ML-r2SCAN gives CoOs2B2 [P-421m] an imaginary part of the interband dielectric function at 1 eV of 51.2.
ML-r2SCAN predicts that Zr4Mn2Cu2Sb6As [Amm2] has an imaginary part of the interband dielectric function at 1 eV of 29.0.
ML-r2SCAN predicts that CoCu5 [C2/m] has an imaginary part of the interband dielectric function at 1 eV of 36.1.
ML-r2SCAN gives Ni3RhGe4 [P21/m] an imaginary part of the interband dielectric function at 1 eV of 24.0.
ML-r2SCAN predicts that Ga3Ni4Sn3 [P3m1] has an imaginary part of the interband dielectric function at 1 eV of 28.6.
ML-r2SCAN predicts that K13Sn5 [P-3m1] has an imaginary part of the interband dielectric function at 1 eV of 6.3.
ML-r2SCAN gives YAgSn5 [P4/mmm] an imaginary part of the interband dielectric function at 1 eV of 53.6.
ML-r2SCAN predicts that CaInAg9Sn4Pt [Amm2] has an imaginary part of the interband dielectric function at 1 eV of 46.1.